Machine-learning estimates, not calculations

## monoclinic HfO2, La replacing a Hf atom paired with Se replacing an O atom
ML-HSE06 results
binding energy at E_F = the conduction band's bottom: 0.35 eV

## 4H-SiC, Ga on Si's site next to Pd on C's site
ML-estimated HSE06 results
remark: shallow levels aren't counted
transition level above valence band (+3/+2): 0.15 eV